Approximate values: calculated results with some random noise added.

If approximate DFT-r2SCAN is used for the Ta–vacancy pair moving on the Ni sublattice in fcc Ni (Fm-3m), the resulting diffusivity activation energy E_A is 2.39 eV.
For the lowest energy found at a separation of 4.24 Å relative to the nearest-neighbor pair (charge state -3) for the F-vacancy pair (FO–VHf) in hafnon (HfSiO4), the approximate DFT-r2SCAN value is 1.1 eV.
For reference, the approximate LDA (VASP, on a learned potential's structure, mesh ang: 32) segregation energy normalized by the number of defects for a Σ5(210) grain boundary in Rh with C in hole 1 is -0.30 eV.
For a system consisting of the Ti-vacancy pair (TiHf–VHf) in hafnon (HfSiO4), the approximate DFT-HSE06 E_b (energy released on pairing) for neutral defects is about 0.53 eV.
Note on the La-vacancy pair (LaSr–VO) in antiferrodistortive SrTiO3 (remark: sensitive to the host's soft mode; the perfect host can distort, which the reference lacks): E_b (energy released on pairing) for E_F = E_v + E_g/2 with approximate DFT-HSE06 is -0.29 eV.
In the case of an interfacial Pb_Ge or Pb_Si defect in the Si0.75Ge0.25/Si(001) heterostructure (impurity sheet density 1.69×10¹⁴ cm⁻²) (remark: the alloy is an ordered stand-in), the interfacial segregation energy (Si bulk reference) from approximate DFT-r2SCAN is about -0.12 eV.
Approximate DFT-r2SCAN upper bound for the barrier height of long-range 3-D migration for Pd migration by the interstitial mechanism in Ga2O3 (C2/m, β-phase, charge +2): 2.19 eV.
If approximate DFT-r2SCAN is used for C replacing N at the interface between AlN and the GaN(0001) substrate (impurity sheet density 2.85×10¹⁴ cm⁻²), the resulting partition energy E_part (in AlN − in GaN) is about 1.15 eV.
Using approximate DFT-HSE06, we find that the E_b (energy released on pairing) for neutral defects for Hf on La's site next to a vacancy of La in hexagonal La2O3 (P-3m1) (remark: a level of Hf_La(0) may be missing; the host may rearrange around v_La(0)) is 5.25 eV.
The entry for substitutional Ga on Ge or Si sites at the Si0.5Ge0.5/Ge(001) interface (impurity sheet density 1.55×10¹⁴ cm⁻²) (remark: the alloy is an ordered stand-in) records the approximate DFT-r2SCAN interfacial segregation energy (Ge bulk reference) as about 0.1 eV.
The approximate HSE06+SOC result for the E_seg relative to the bulk of carbon incorporated in the film on the silicon site surrounded by 7 titanium and 2 silicon atoms (site 7) in sample 1 of silicon contacted with amorphous Ti0.62Si0.38 is 0.13 eV.
If approximate DFT-r2SCAN is used for substitutional B on the Ga or In site at the In0.25Ga0.75As/GaAs(001) heterointerface (impurity sheet density 0.78×10¹⁴ cm⁻²), the resulting E(solute at interface) − E(solute in bulk In0.25Ga0.75As) is 0.1 eV.
Within approximate DFT-r2SCAN, the E_b (energy released on pairing) for N_O^4+ + Nb_Hf^1+ → (N_O-Nb_Hf)^5+ for the N-Nb pair (NO–NbHf) in baddeleyite-type HfO2 comes to about -0.45 eV.
Question: For aluminum incorporated in the film on the silicon site surrounded by 2 molybdenum and 2 silicon atoms (site 1) in sample 3 of silicon contacted with amorphous Mo0.33Si0.67, what is the E_seg relative to the bulk in approximate HSE06+SOC? Answer: about -2.03 eV.
System: F-43m LiZnN(110) on Fd-3m C(110); functional: approximate r²SCAN+rVV10 with HSE06 band edges; valence band step from C to LiZnN: 0.4 eV.
